Estimates for ideal, clean interfaces

film of fcc cobalt(110) on orthorhombic iron diphosphide (010)
functional: ML-r2SCAN+rVV10
remark: this method failed a lab check: work of separation
work of separation: 3.4 J/m²

film of β-WP2(010) on fcc copper(111)
functional: ML-r2SCAN+rVV10
work of separation: 2.2 J/m²

P-3m1 Pr2O3(01-11) on R-3m TlErS2(0001)
functional: ML-r2SCAN+rVV10
work of separation: 0.6 J/m²

film of cubic potassium zinc fluoride (110) on tetragonal copper indium sulfide (101)
functional: ML-r2SCAN+rVV10
work of separation: 0.7 J/m²

film of rhombohedral alumina(01-12) on loellingite iron diarsenide (010)
functional: ML-r2SCAN+rVV10
work of separation: 0.5 J/m²

P6/mmm AlB2(0001) on P63/mmc MgMoN2(0001)
functional: ML-r2SCAN+rVV10
remark: this method failed a lab check: work of separation
work of separation: 2.6 J/m²

film of WC-type molybdenum phosphide (0001) on tetragonal cobalt distannide (100)
functional: ML-r2SCAN+rVV10
work of separation: 2.9 J/m²

Fm-3m YP(100) on Pnma LaRhO3(001)
functional: ML-r2SCAN+rVV10
remark: this method failed a lab check: work of separation
work of separation: 1.6 J/m²

Pm-3m PaIr3(110) on Pnma Sr3GeO(100)
functional: ML-r2SCAN+rVV10
remark: this method failed a lab check: work of separation
work of separation: 2.4 J/m²

film of tetragonal InGaSb2(100) [zincblende (110)] on tetragonal calcium peroxide (001)
functional: ML-r2SCAN+rVV10
work of separation: 1.3 J/m²

Pnma GeS(100) on F-43m GaSb(111)A
functional: ML-r2SCAN+rVV10
work of separation: 0.4 J/m²

film of β′-NbRu(101) on tetragonal molybdenum disilicide (110)
functional: ML-r2SCAN+rVV10
work of separation: 4.6 J/m²

P63/mmc Hf(10-10) on P63/mmc CuS(0001)
functional: ML-r2SCAN+rVV10
work of separation: 4 J/m²

film of hexagonal thulium(10-11) on hexagonal pentatitanium trisilicide (0001)
functional: ML-r2SCAN+rVV10
work of separation: 2.9 J/m²

film of tetragonal TiGa3(001) on hexagonal Nb2AlC(0001)
functional: ML-r2SCAN+rVV10
work of separation: 4.5 J/m²

film of hexagonal cadmium selenide (11-20) on scheelite calcium tungstate (112)
functional: ML-r2SCAN+rVV10
work of separation: 0.6 J/m²